Properties predicted by machine learning for possibly hypothetical materials:

When P42/nmc ZrO2(100) on P63mc CdSe(0001)A is calculated with ML-r2SCAN+rVV10 with HSE06 band edges, the valence offset (film less substrate) is -2.2 eV.